Source of all values: a machine-learned model estimating the named method's output, not calculations or measurements. Some random noise has been added.

The predicted interfacial segregation energy for the Pt interstitial at the boundary between Si(111) and a film of Yb₃Ge₅ (remark: an idealized interface), using ML-estimated DFT-r2SCAN, is -1.9 eV.
Question: For a nearest-neighbor V_Cd–Bi_Cd pair in CdTe, what is the Eb for neutral pair from neutral constituents (positive means attraction) in ML-estimated DFT-HSE06? Answer: 1.48 eV.
Using ML-estimated DFT-HSE06, we find that the binding energy (positive if they attract) (between neutral defects) for Hf_{Ge}–Zr_{Si} in zinc-blende SiGe (ordered mixed crystal) is 2.38 eV.
Within the ML-estimated DFT-r2SCAN approximation, the dopant segregation energy (best interface site relative to the semiconductor interior, negative if the interface is preferred) for As occupying one Si site at the buried interface of HfGe-covered Si(100) (remark: an idealized interface) takes the value -0.9 eV.
The predicted binding energy (positive if they attract) (between neutral defects) for a Pd-for-Ga substitution paired with Cu at an interstitial site in wurtzite GaN (P6<sub>3</sub>mc), using ML-estimated DFT-HSE06, is 2.5 eV.
For selenium incorporated on the carbon sublattice adjacent to bismuth incorporated on the carbon sublattice ($\mathrm{Se_{C}}$–$\mathrm{Bi_{C}}$) in zinc-blende carborundum, we find the ML-estimated DFT-HSE06 binding energy (positive if they attract) (between neutral defects) to be about -0.01 eV.
What does ML-estimated DFT-HSE06 give for the pair binding energy (neutral pair from neutral constituents, energy released on pairing) of P_{O}–Se_{O} in A-lanthanum sesquioxide? -1.2 eV.
ML-estimated DFT-HSE06 binding energy (positive if they attract) (between neutral defects) for In on Ge's site next to interstitial Mn in diamond-cubic Ge (Fd-3m): 1.13 eV.
